{"formula": "Ni(111) on Si2N2O(010) (sinoite structure)", "xc": "ML-r²SCAN+rVV10 with HSE06 band edges", "electron barrier [eV]": 4.3}